{"compound": "amorphous Ge30As29Sb3Te38", "method": "ML-r²SCAN+rVV10", "remark": "a learned potential made the glass", "density [g/cm³]": 5.29}
{"compound": "a-Si₁₄.₅B₁₂.₆Al₁₀O₆₂.₉", "method": "ML-r²SCAN+rVV10", "remark": "a learned potential made the glass", "density [g/cm³]": 2.22}
{"compound": "a-Ta₂₇.₁Y₆.₃Si₁.₄O₃₅.₉N₂₉.₄", "method": "ML-r²SCAN+rVV10", "remark": "a learned potential made the glass", "density [g/cm³]": 8.16}
{"compound": "amorphous Al91Ti9 oxide", "method": "ML-r²SCAN+rVV10", "remark": "a learned potential made the glass", "density [g/cm³]": 3.26}
{"compound": "a-Y₃₇.₆Na₂B₁.₂O₅₉.₂", "method": "ML-r²SCAN+rVV10", "remark": "a learned potential made the glass", "density [g/cm³]": 4.96}
{"compound": "a-Y₂₁.₇Hf₇Ta₅.₉Sr₂.₂O₆₃.₃", "method": "ML-r²SCAN+rVV10", "remark": "a learned potential made the glass", "density [g/cm³]": 6.55}
{"compound": "amorphous germanium-tellurium-selenium-sulfur (27 at.% Ge, 32 at.% Te, 34 at.% Se and 7 at.% S)", "method": "ML-r²SCAN+rVV10", "remark": "a learned potential made the glass", "density [g/cm³]": 4.61}
{"compound": "amorphous arsenic-phosphorus-tellurium-selenium (9 at.% As, 8 at.% P, 19 at.% Te and 64 at.% Se)", "method": "ML-r²SCAN+rVV10", "remark": "a learned potential made the glass", "density [g/cm³]": 4.51}